These calculated values have been blurred a little, so none is exact.

According to approximate DFT-r2SCAN, the interface segregation energy with respect to a bulk-like site in In₀.₂₅Ga₀.₇₅As for the In₀.₂₅Ga₀.₇₅As/GaAs(001) heterostructure with an interfacial As atom replaced by Bi (sheet concentration of 0.78×10¹⁴ atoms/cm²) equals 0.0 eV.
In the approximate DFT-HSE06 description of O_As or O_P at the In₀.₅Al₀.₅As/InP(001) interface (sheet concentration of 1.43×10¹⁴ atoms/cm²), the interface segregation energy with respect to a bulk-like site in In₀.₅Al₀.₅As is 0.5 eV.
The interface segregation energy with respect to a bulk-like site in GaAs obtained with approximate DFT-r2SCAN for B_Al or B_Ga at the Al₀.₂₅Ga₀.₇₅As/GaAs(001) interface (sheet concentration of 1.56×10¹⁴ atoms/cm²) is about 0.00 eV.
The approximate DFT-r2SCAN result for the interface segregation energy with respect to a bulk-like site in Si₀.₇₅Ge₀.₂₅ of substitutional Al on Ge or Si sites at the Si₀.₇₅Ge₀.₂₅/Si(001) interface (sheet concentration of 0.84×10¹⁴ atoms/cm²) (remark: the alloy is an ordered stand-in) is about 0.04 eV.
We consider substitutional C on Ge or Si sites at the Si₀.₅Ge₀.₅/Si(111) interface (sheet concentration of 1.95×10¹⁴ atoms/cm²) (remark: the alloy is an ordered stand-in), for which the approximate DFT-r2SCAN interface segregation energy with respect to a bulk-like site in Si₀.₅Ge₀.₅ is about -0.1 eV.
The approximate DFT-r2SCAN result for the segregation energy relative to bulk silicon of Te substituting for Ge or Si at the Ge/Si(001) heterointerface (sheet concentration of 0.84×10¹⁴ atoms/cm²) is about 0.12 eV.
With approximate DFT-r2SCAN, the segregation energy relative to bulk silicon for GaP on Si(001) with Zn incorporated on Si sites at the interface (sheet concentration of 0.84×10¹⁴ atoms/cm²) is -1.4 eV.
The segregation energy relative to bulk germanium obtained with approximate DFT-r2SCAN for Zn substituting for Ge or Si at the Ge/Si(110) heterointerface (sheet concentration of 0.8×10¹⁴ atoms/cm²) is 0.02 eV.
Note on the Si-on-Si₀.₇₅Ge₀.₂₅(001) heterojunction with Be incorporated on an interfacial Ge or Si lattice site (sheet concentration of 1.66×10¹⁴ atoms/cm²) (remark: the alloy is an ordered stand-in): segregation energy relative to bulk silicon with approximate DFT-HSE06 is -0.3 eV.
